Task: estimate the ML-r2SCAN meta-GGA result for tetragonal La2RhCuPt2O2 (P-4m2) (remark: without LO-TO splitting).
Answer: highest optical phonon frequency at Γ 429 1/cm

Q: What does ML-PBEsol+U give for monoclinic BaMg3O4 (Cm)?
A: The static εr is 11.3.

Task: estimate the ML-r2SCAN with HSE06's shift result for a-HfAlSiOx (Hf:Al:Si = 72:15:13) (remark: a learned potential made the glass; this method failed a lab check).
Answer: predicted Tauc bandgap Eg 5.66 eV

Q: What does ML-r2SCAN+rVV10 give for I41/amd Sn(100) on Fm-3m CdF2(110) (remark: this method failed a lab check)?
A: The work of separation per unit area is 0.66 J m-2.

Q: What does ML-r2SCAN meta-GGA give for orthorhombic HfGeO4 (Pnna) (temperature: 300)?
A: The average lattice thermal conductivity κL at 300 K without isotope scattering (Boltzmann transport equation, r2SCAN) is 9.4 W/mK.

Task: estimate the ML model of a dielectric-dependent hybrid with spin–orbit coupling result for the NaTaO3/Ba0.5Sr0.5Zr0.25Hf0.75O3 interface, strained to PbSnO3 (001) (remark: this method failed a lab check).
Answer: conduction band offset ΔEc (positive if lower in NaTaO3) 1.55 eV

Task: estimate the ML-r2SCAN meta-GGA result for BaNb2O6 (P63/mcm).
Answer: effective hole mass 1.85 m₀

Q: What does ML-r2SCAN+U give for the (Rh_Co + Co_Rh) defect complex in rhombohedral BaCo2(RhO4)2 (R-3) (charge: 0)?
A: The E_f (close antisite pair) is 0.38 eV.

Q: What does an ML model of a learned potential give for amorphous Si66Sr34 oxide?
A: The density (d) is 3.09 g/cm³.

Task: estimate the ML-r2SCAN+rVV10 with HSE06 band edges result for the TiS2/1L-MoSe2 contact (remark: this method failed a lab check).
Answer: n-type Schottky barrier height 1.73 eV

Q: What does ML-r2SCAN+rVV10 give for triclinic CsGe2S4 (P-1)?
A: The CBM effective mass is 0.81 m₀.

Q: What does ML-r2SCAN meta-GGA give for orthorhombic Cs2AgVS4 (Fddd)?
A: The CBM effective mass is 5.4 m₀.